Every entry in this file is a machine-learned estimate of what the listed functional would return, not a calculated or measured result. Some random noise has been added.

Going by surrogate r2SCAN, the impurity-modified work of separation for a film of Ag(001) on ζ-Fe2N-type W2C(111) with 14.3 C atoms per square nanometre at the interface (remark: not checked against measurements) should be 1.0 J/m2.
Surrogate r2SCAN+rVV10 predicts the relaxed work of adhesion for the interface between Cu3Au(111) and rock salt-type SrO(001) containing Mn impurities at 1.2e15 cm⁻² (remark: this method failed a lab check: a work of adhesion's change between two substrates) to be 1.7 J/m².
Density functional theory with surrogate HSE06 puts the neutral complex binding energy for a defect pair in zinc-blende GaAs with an extra W atom between lattice sites next to O at an interstitial site at 0.4 eV.
With surrogate HSE06, the defect-defect binding energy for the S_Se substitutional defect paired with Ba at a site normally held by W at nearest-neighbour distance in bulk 2H-WSe2 (remark: all defects neutral) is 0.41 eV.
The surrogate r2SCAN result for the minimum segregation energy (interface minus semiconductor interior, at the most favourable site) of a single B interstitial at the plane of contact between Pt2Si (ThH2 type) and Si(110) (remark: an idealized interface) is -3.0 eV.
Result for W(110)/TaN-ended ε-Fe2N-type Ta2N(10-11) with 1.1e15 O atoms per square centimetre between film and substrate (remark: this method has passed no lab check, and failed one on pairs that react), surrogate r2SCAN+rVV10 level, work of separation after relaxation: 2.3 J/m².
With surrogate r2SCAN, the dopant segregation energy (best interface site relative to the semiconductor interior, negative if the interface is preferred) for P substituting for Ge placed at the CoSi2-on-Ge(111) interface (remark: an idealized interface) is -1.22 eV.
For Bi on the S sublattice next to the Cr adatom in monolayer MoS2, the binding energy (separated minus paired, all defects neutral) expected from surrogate HSE06 is about 1.1 eV.
If you need the binding energy (neutral pair relative to its separate neutral parts, positive if bound) for the nearest-neighbour pair of an interstitial F atom and the C_O substitutional defect in Sc2O3, surrogate HSE06 gives 1.0 eV.
